LaSi–c-BN(110) interface by ML-DFT (r2SCAN) => interface energy 2.81 J m⁻²
Li5U2O4F9 (C2/c) by ML-DFT (r2SCAN) => bulk modulus K 47.9 GPa